Machine-learning estimates, not calculations

{"compound": "tetragonal ZrSiS(001) on face-centered cubic Ag(111)", "method": "estimated r2SCAN+rVV10", "interface separation energy [J/m²]": 0.91}
{"compound": "tetragonal Ta2Si(101) on tetragonal PrSF(001)", "method": "estimated r2SCAN+rVV10", "remark": "this method failed a lab check: work of separation", "interface separation energy [J/m²]": 1.66}
{"compound": "I4/mmm TiH2(101) on I4/mcm Nb5Si3(100)", "method": "estimated r2SCAN+rVV10", "interface separation energy [J/m²]": 2.96}
{"compound": "face-centered cubic Pt(111) on orthorhombic Cu2GeTe3(101)", "method": "estimated r2SCAN+rVV10", "interface separation energy [J/m²]": 2.16}
{"compound": "Pm-3m PrCd(110) on Pm-3m AuZn(111)", "method": "estimated r2SCAN+rVV10", "interface separation energy [J/m²]": 2.45}
{"compound": "K(110) on top of KBr(001) (rock salt structure)", "method": "estimated r2SCAN+rVV10", "remark": "this method failed a lab check: a work of adhesion's change between two substrates", "work of interfacial separation per unit area [J/m²]": 0.19}